1. YNiC$_2$ in Amm2, No. 38, (111) surface: ML-r²SCAN E$_{vac}$ − E$_F$ 3.26 eV
2. NbIr in Pmma, No. 51, (101) surface: ML-r²SCAN E$_{vac}$ − E$_F$ 4.28 eV